amorphous Ti₀.₄₉Si₀.₄₄Sc₀.₀₇O₁.₀₈₇N₀.₅₈₅ was studied in ML-r²SCAN (remark: a learned potential made the glass), where its form. energy equals -2.28 eV/atom.